Values estimated by a neural network for materials that may not exist (not first-principles results):

Y₃Mg₄V₃NiPt (Pm) was studied in ML-r²SCAN, where its bulk modulus equals 65 GPa.
A neutral Ba monovacancy (V_Ba) in BaIrSi₂ (C2/m) (in the barium-rich limit) was studied in ML-r²SCAN, where its formation energy equals 3.10 eV.
Within ML-r2SCAN+rVV10 with HSE06 band edges, In incorporated on the Cd sublattice (In_Cd) in RbCdCl₃ (Pnma) (remark: further charges may be stable) is found to have a transition level above valence band (+1/0) of 3.65 eV.
Within ML-r²SCAN, amorphous 34.5Al₂O₃–39.4HfO₂–19.7SiO₂–6.3Sc₂O₃ (mol%) (remark: a learned potential made the glass) is found to have a static dielectric constant of 11.3.
PbSnO3/Ba0.5Sr0.5Zr0.25Ti0.75O3 on Ba0.5Ca0.5Hf0.5Ti0.5O3(001) was studied in an ML model of a dielectric-dependent hybrid+SOC (remark: this method failed a lab check), where its electron barrier from the first layer into the second equals -0.06 eV.
Within ML-HSE06, Cu on Be's site in BeO (P63mc) (remark: further charges may be stable) is found to have a transition level above valence band (+1/0) of 1.16 eV.
amorphous 59.3In₂O₃–27.6SnO₂–9.8ZnO–3.3Ga₂O₃ (mol%) was studied in ML-r²SCAN (remark: a learned potential made the glass), where its static dielectric constant equals 15.8.
BaPt7 (R-3m) was studied in ML-r²SCAN, where its resistivity at 300 K equals 30.6 μΩ cm.